# Surrogate-model predictions for real and hypothetical materials (not calculations)

Crystal, Space group, Functional, Result
KCs2B6O10Br, "Cm, #8", "ML-r²SCAN, without spin-orbit coupling, averaged at 300 K, over all directions", avg. m_h* 7.3 mₑ
SnCs2Te2, "P4/nmm, #129", "ML-HSE06 with spin-orbit coupling where it matters, averaged at 300 K, over all directions", average effective mass of holes with the HSE06 hybrid functional 0.46 mₑ
RbCsBr2F8, "I-4, #82", ML-r²SCAN, valence-band hole effective mass 23.2 mₑ
Zn56Mg7BaO64, "Cm, #8", ML-r²SCAN, valence-band hole effective mass 3.3 mₑ
Bi2Au3K2Cs, "R-3m, #166", ML-r²SCAN+rVV10, valence-band hole effective mass 0.40 mₑ
Cr7PrBa8F40, "P1, #1", ML-r²SCAN+U, valence-band hole effective mass 48 mₑ
IrAuSr2O6, "I-4, #82", ML-r²SCAN, valence-band hole effective mass 3.22 mₑ
Hf2AcNaN4, "P4, #75", ML-r²SCAN, valence-band hole effective mass 0.99 mₑ